Learned estimates of DFT results for known or invented materials

Q: What does ML-HSE give for CeH2I [R-3m]?
A: The predicted band gap is 3.2 eV.

Task: estimate the ML-G0W0 with spin-orbit coupling result for KSbGeSe3 [C2/m].
Answer: predicted band gap 1.5 eV

Task: estimate the ML-HSE result for Li2C3 [C2/m].
Answer: predicted band gap 1.5 eV

Q: What does ML-HSE give for NbOF2Cl [C2]?
A: The predicted band gap is 4.3 eV.